Crystal  Space group  System  Method  Remark  Result
monoclinic Lu$_{2}$Cu$_{3}$O$_{6}$  C2/m, No. 12  -  ML-r2SCAN  -  average electron effective mass 3.4 m_0
Pt3Os on amorphous ZrO2  -  -  ML-r2SCAN  a learned potential made the glass  unrelaxed work of adhesion 1.62 J/m^2
monoclinic Ca$_{5}$SnMo$_{4}$O$_{18}$  C2, No. 5  -  ML-HSE06  -  estimated band-gap energy 2.99 eV
tetragonal SrGd$_{6}$WAu$_{2}$O$_{16}$  P4/nmm, No. 129  -  ML-r2SCAN  -  r2SCAN electronic dielectric constant 4.89
cubic ordered MgSe$_{0.0625}$S$_{0.9375}$  I$\bar{4}$3m, No. 217  -  ML-r²SCAN+rVV10  -  bulk modulus K 60 GPa
(001) tetragonal Ca$_{3}$Al$_{2}$S$_{6}$ surface  I4/mmm, No. 139  -  ML-r2SCAN  -  surface energy γ 0.42 J/m^2
amorphous Ni75Ta25 oxide  -  -  ML-r²SCAN+rVV10  a learned potential made the glass  Young modulus 104 GPa
amorphous Sn84In12Si4 oxide  -  -  ML-r²SCAN+rVV10  a learned potential made the glass  per-atom formation energy -1.78 eV/atom
Ga(010)/single-layer arsenene contact  -  -  ML-r²SCAN+rVV10 with HSE06 band edges  this method failed a lab check  n-type barrier height 0.72 eV
tetragonal Sr$_{7}$CaTaNb$_{7}$O$_{24}$  P4/mbm, No. 127  -  ML-r²SCAN+U  -  ω$_{p}$ 3.93 eV
β-TeO$_{3}$(10$\bar{1}$1)/hexagonal WSe$_{2}$(0001)  -  -  ML-r²SCAN+rVV10 with HSE06 band edges  -  valence band offset of TeO$_{3}$ with respect to WSe$_{2}$ -2.87 eV
C9H14N4NiS4  P-1  -  ML-HSE06  -  estimated band-gap energy 2.57 eV
orthorhombic ZnGaF$_{5}$·2H$_{2}$O  Imma, No. 74  -  ML-HSE06  -  high-frequency dielectric constant 2.11
film of TiPt$_{3}$ on Si(001), with interfacial N  -  -  ML-r²SCAN with HSE06 band edges  this method failed a lab check  n-type barrier height 0.65 eV
Pd8Au2Tl  C2/m  -  ML-r2SCAN  -  estimated band-gap energy 0.00 eV
Si–Mg–O–N glass (29.9 at.% Si, 8.9 at.% Mg, 45.9 at.% O and 15.3 at.% N)  -  -  ML-r²SCAN with HSE06's shift  a learned potential made the glass; this method failed a lab check  estimated optical band gap E$_{g}$ from the Tauc plot 5.59 eV
triclinic SiAg$_{4}$SnHg$_{2}$S$_{8}$  P$\bar{1}$, No. 2  -  ML-r2SCAN  -  r2SCAN electronic dielectric constant 7.10
Nb–Zr–Ta–Ge–O glass (10.7 at.% Nb, 9.8 at.% Zr, 6.4 at.% Ta, 3.7 at.% Ge and 69.5 at.% O)  -  -  ML-r²SCAN with HSE06's shift  a learned potential made the glass; this method failed a lab check  estimated optical band gap E$_{g}$ from the Tauc plot 4.42 eV
Al4Co3Ni  P1  (001) surface  ML-RPBE  -  adsorption energy of atomic chlorine at the GGA-RPBE level -1.15 eV
amorphous As54La46 oxide  -  -  ML-HSE06  a learned potential made the glass  estimated E$_{g}$ including tail states 4.96 eV
film of Fe$_{2}$P on AlGaAs$_{2}$(110)  -  -  ML-r2SCAN  -  interfacial energy σ 2.11 J/m^2
GaSiSeS glass (atomic ratio Ga:Si:Se:S = 14:9:30:47)  -  -  an ML model of a learned potential  -  density 2.97 g/cm3
rhombohedral MoS$_{2}$(0001)/monoclinic InGa$_{3}$N$_{4}$(010) [wurtzite (11-20)]  -  -  ML-r²SCAN+rVV10  this method failed a lab check  separation work 0.42 J/m^2
monoclinic Sc$_{2}$La$_{6}$Mg  C2/m, No. 12  -  ML-r2SCAN  -  ω$_{p}$ 2.36 eV